Surrogate-model predictions

We ran ML-estimated HSE06 on Co at an interstitial site neighboring a Hf atom occupying a Cd lattice site in CdTe (remark: shallow levels aren't counted) and found that its (+/3+) level relative to the valence band maximum is 1.08 eV.
We ran ML-estimated HSE06 on a Ti atom occupying a Si lattice site neighboring a Sb atom occupying a Si lattice site in β-Si₃N₄ and found that its association energy (Fermi energy at the conduction band edge, isolated defects minus complex) is -1.14 eV.
We ran ML-HSE06 on an Y atom occupying a La lattice site neighboring a Ga atom occupying a La lattice site in A-La₂O₃ and found that its association energy (Ga_La• + Y_La× -> (Ga_La-Y_La)•, isolated defects minus complex) is 0.16 eV.
We ran ML-predicted HSE06 on interstitial Nb (Nbᵢ) diffusion in orthorhombic YF₃ (Pnma) (charge state +5) and found that its migration barrier is 2.4 eV.
When S on O's site next to interstitial F in HfO2 (Pca21) is calculated with ML-predicted HSE06 (remark: shallow levels aren't counted), the (+/3+) level relative to the valence band maximum is 1.64 eV.
We ran ML-estimated HSE06 on a Se atom occupying an O lattice site neighboring a Fe atom occupying a Sc lattice site in cubic Sc₂O₃ (Ia-3) and found that its association energy (Fe_Sc× + Se_O• -> (Fe_Sc-Se_O)•, isolated defects minus complex) is 1.13 eV.
We ran ML-r2SCAN on diffusion of C-site Bi via C vacancies in 4H-SiC (P6₃mc) (charge state 0) and found that its migration barrier is 5.33 eV.
When diffusion of Zn-site Nb via Zn vacancies in ZnO (charge state -2) is calculated with ML-predicted HSE06, the migration barrier is 1.45 eV.
When Na at an interstitial site neighboring a C atom occupying an O lattice site in beta-Ga₂O₃ (C2/m) is calculated with ML-HSE06 (remark: shallow levels aren't counted), the (+/3+) level relative to the valence band maximum is 1.96 eV.
When an Y atom occupying a Ge lattice site neighboring a La atom occupying a Ge lattice site in rutile GeO₂ is calculated with ML-HSE06 (remark: shallow levels aren't counted), the (-/0) level relative to the valence band maximum is 0.96 eV.
We ran ML-predicted HSE06 on a substitutional Sn dopant neighboring a substitutional Ca dopant in Ge and found that its association energy (neutral pair from neutral constituents, isolated defects minus complex) is 0.3 eV.
We ran estimated HSE06 on As on Ca's site next to P on F's site in CaF2 (Fm-3m) (remark: shallow levels aren't counted) and found that its (2+/3+) level relative to the valence band maximum is 3.28 eV.
We ran ML-predicted HSE06 on a Zn atom occupying a Si lattice site neighboring a S atom occupying an O lattice site in low quartz (SiO₂) (remark: shallow levels aren't counted) and found that its (+/2+) level relative to the valence band maximum is 1.7 eV.
We ran ML-predicted HSE06 on a substitutional Mo dopant neighboring a substitutional Bi dopant in Si and found that its association energy (Bi_Si• + Mo_Si• -> (Bi_Si-Mo_Si)••, isolated defects minus complex) is -0.2 eV.
When Zn on Ga's site next to interstitial Cr in wurtzite GaN (P63mc) is calculated with estimated HSE06 (remark: shallow levels aren't counted), the (+/2+) level relative to the valence band maximum is 1.16 eV.
We ran estimated r2SCAN on interstitial Mn (Mnᵢ) diffusion in ZnTe (charge state +2) and found that its migration barrier is 0.67 eV.